About these data: all values are estimated by a machine-learned model of the named method and are neither calculated nor measured. Some random noise has been added.

The ML-estimated HSE06 prediction for the defect-pair binding energy of one F atom in place of a host O atom with P substituting for O as its nearest neighbour in Sc2O3 (remark: all defects neutral) is 3.0 eV.
If ML-estimated r2SCAN is used for the RuAl(110)/YF3(001) (β-YF3 structure) interface after the addition of H at an areal density of 4.6 nm^-2 (remark: not checked against measurements), the resulting work of separation (relaxed separated slabs minus the joined interface, per unit area, with the impurity on its preferred side) is 0.52 J/m2.
For Ni3Si on Ge(001) with an interstitial Zn atom at the interface (remark: an idealized interface), we find the ML-estimated r2SCAN best-site segregation energy (interface minus semiconductor interior) to be -2.08 eV.
Checked the ML-estimated HSE06 binding energy (energy released when two neutral defects form a neutral pair) for Ca occupying one Ge site and an extra O atom between lattice sites in adjacent positions in the SiGe lattice and got 2.06 eV.
The defect-pair binding energy (all species neutral, positive for attraction) obtained with ML-estimated HSE06 for Pt at an interstitial site immediately neighbouring the Ca-on-Zn substitution in ZnTe (F-43m) is about 0.7 eV.
In this work, the interfacial work of separation for the Cr(110)/Pd2Si(11-21) (Fe2P structure) junction incorporating 8.5e14 B atoms per square centimetre (remark: this method has passed no lab check, and failed one on pairs that react) at the ML-estimated r2SCAN+rVV10 level is about 2.98 J/m².
Method: ML-estimated r2SCAN; property: interfacial segregation energy (energy at the preferred interface site, taking the semiconductor interior as zero); structure: the F_i defect located at the SiGe(001)/Pt3Si (cementite type) boundary (remark: an idealized interface); value: -1.51 eV.
For reference, the ML-estimated r2SCAN solute segregation energy (energy with the dopant at its preferred interface site less that with it in the semiconductor) for the Li (bcc)/Ge(110) heterointerface hosting an interstitial Cl atom (remark: an idealized interface) is -5.0 eV.
Method: ML-estimated HSE06; property: pair binding energy; structure: the nearest-neighbour configuration of the As_P substitutional defect and F at an interstitial site in GaP (remark: all defects neutral); value: 0.6 eV.
Note on the BSbV complex in silicon: total association energy (energy released when the vacancy and all dopants come together, all species neutral) with ML-estimated HSE06 is about 2.15 eV.
Note on the Mn interstitial attached to the vacancy-centred Se4V cluster in germanium: sequential binding energy (energy with which the preformed neutral cluster holds one further neutral interstitial) with ML-estimated HSE06 is 1.1 eV.
With exchange and correlation described by ML-estimated r2SCAN, the dopant segregation energy for the Sc_i defect at the interface that Ge(110) forms with Ni2Si (remark: an idealized interface) is -2.37 eV.
ML-estimated r2SCAN+rVV10 predicts the work of separation for Ru(0001) in contact with C-ended ζ-Fe2N-type W2C(110) across an interface containing 2.5 atoms/nm² of Al (remark: this method has passed no lab check, and failed one on pairs that react) to be about 4.01 J/m².
Based on ML-estimated r2SCAN, the film-substrate work of separation (including relaxation, with the impurity remaining on the surface where it is more stable) for the RuAl(110)-on-Sr-ended orthorhombic perovskite-type SrHfO3(101) interface carrying N at 2/3 monolayer coverage (remark: not checked against measurements) is estimated at 0.84 J/m².
For the defect in germanium made by adding the Ag_i defect to a dopant-vacancy complex of composition Be2V, we find the ML-estimated HSE06 incremental binding energy (separate cluster and interstitial minus the combined complex, all neutral) to be 3.5 eV.
